Machine-learning estimates, not calculations

ML-predicted r2SCAN+rVV10 gives Pm-3m CuAu3(110) on Fm-3m HoTe(100) an ideal work of separation (W<sub>sep</sub>) of 2 J m⁻².

ML-predicted r2SCAN+rVV10 predicts that SrSn (001)/TbHg (100) has an ideal work of separation (W<sub>sep</sub>) of 1.7 J m⁻².

ML-predicted r2SCAN+rVV10 gives InBi (102)/TiSi (110) an ideal work of separation (W<sub>sep</sub>) of 1.3 J m⁻².

ML-predicted r2SCAN+rVV10 gives the Bi (0001)/TaN-terminated ε-Fe2N-structured Ta<sub>2</sub>N (10−11) interface (remark: this method has passed no lab check, and failed one on pairs that react) a separation work of 1.3 J m⁻².

ML-predicted r2SCAN+rVV10 predicts that Hf (10-11)/LaNbO<sub>4</sub> (010) (remark: this method failed a lab check: work of separation) has an ideal work of separation (W<sub>sep</sub>) of 1.9 J m⁻².

ML-predicted r2SCAN+rVV10 gives BaZrO<sub>3</sub> (110)/ZnTiO<sub>3</sub> (10-14) an ideal work of separation (W<sub>sep</sub>) of 1.4 J m⁻².

ML-predicted r2SCAN+rVV10 gives Y(0001) on TiSi(210) (FeB structure) (remark: this method has passed no lab check, and failed one on pairs that react) a separation work of 2.6 J m⁻².

ML-predicted r2SCAN+rVV10 predicts that Ti<sub>5</sub>Te<sub>4</sub> (110)/SrH<sub>2</sub> (100) (remark: this method failed a lab check: work of separation) has an ideal work of separation (W<sub>sep</sub>) of 1 J m⁻².